Surrogate-model predictions

Q: What does ML-predicted HSE06 give for the Re_Al-F_i pair in alpha-Al2O3 [R-3c] (remark: shallow levels aren't counted)?
A: The transition level above valence band (-2/-3) is 7.77 eV.